# Estimates from a network trained on simulations for known or invented materials (not calculations)

Si7H14Br2O3 in P-3m1 by ML-r2SCAN+rVV10 → hole mass 2.50 m_e
a-SiNbBOx (Si:Nb:B = 56:24:20) by ML-r2SCAN+rVV10 (remark: a learned potential made the glass) → Young's modulus 51.3 GPa
amorphous Ni–Co–B alloy (57 at.% Ni, 22 at.% Co and 21 at.% B) by ML-r2SCAN meta-GGA (remark: a learned potential made the glass) → formation energy -0.02 eV/atom
P63/mmc Ti2GaC(0001) on R-3m CaGa2As2(10-14), fit 2 by ML-r2SCAN+rVV10 (remark: this method failed a lab check) → work of separation 2.54 J/m²
TaLa/HfO2 gate stack by ML-r2SCAN meta-GGA (remark: a learned potential made the glass; this method failed a lab check) → effective work function 3.30 eV
Cr5Al8 in R3 by ML-MS2 → predicted band gap 0.00 eV
YRuGa2 in P21/m by ML-r2SCAN meta-GGA → plasma frequency 3.45 eV
La6CoRh2(010) surface in P21/c by ML-RPBE → adsorption energy of OH by RPBE -2.11 eV
BaTaSe3 in P63/mmc by ML-r2SCAN, from the Fermi surface → mean plasma frequency 2.34 eV
a-Si–As (82 at.% Si and 18 at.% As) by ML-HSE06 hybrid DFT (remark: a learned potential made the glass) → predicted gap without tail states 2.03 eV
Tl5GaSi3 in I4/mmm by ML-r2SCAN meta-GGA → formation energy 0.17 eV per atom
La3Nb3Cu2Sn4S12O6 in C2/m by ML-r2SCANh → static dielectric constant 33.1
K2Pd3S4 in Fmmm by ML-r2SCAN meta-GGA → hole mass 1.82 m_e
CaScPd4 in Cmcm by ML-r2SCAN meta-GGA → predicted band gap 0.00 eV
bcc chromium, Pt at infinite dilution by ML-r2SCAN meta-GGA → heat of solution from its element -0.20 eV
TmPdCu in R3m by ML-r2SCAN meta-GGA → formation energy -0.60 eV per atom